Surrogate-model predictions for known or invented materials (not calculations)

BeNi2N6O18 in #14 | ML-r2SCAN+U | hole effective mass: 10.4 m0
K4Sc3YS8 in #166 | ML-r2SCAN+rVV10 | hole effective mass: 0.77 m0
C20H16GeN6O10 in #2 | ML-r2SCAN+rVV10 | hole effective mass: 11.5 m0
C23H45N3O3 in #1 | ML-r2SCAN+rVV10 | hole effective mass: 17.0 m0
C13H11NO4 in #2 | ML-r2SCAN+rVV10 | hole effective mass: 8.5 m0
Mn2PCl2 in #14 | ML-DFT-r2SCAN | hole effective mass: 1.86 m0
LiPbBr3 in #36 | ML-r2SCAN+rVV10 | hole effective mass: 1.83 m0
ordered Hg0.2Cd0.8S in #82 | ML-DFT-r2SCAN | hole effective mass: 0.96 m0
Ca3CuF8 in #119 | ML-DFT-r2SCAN | hole effective mass: 16.6 m0
K3H2Br3 in C222 | ML-r2SCAN+rVV10 | hole effective mass: 5.6 m0
Mg10Ta8TiO32 in #4 | ML-DFT-r2SCAN | hole effective mass: 7.2 m0
NaAcAsH in #129 | ML-DFT-r2SCAN | hole effective mass: 0.60 m0
PrBi2O4Cl in #123 | ML-DFT-r2SCAN | hole effective mass: 1.20 m0
RbCa2Tl8GeCl15 in #2 | ML-r2SCAN+rVV10 | hole effective mass: 2.86 m0
MgInGaS4 in #4 | ML-DFT-r2SCAN | hole effective mass: 1.62 m0
Sr6N2Te3 in I4/mmm | ML-r2SCAN+rVV10 | hole effective mass: 1.14 m0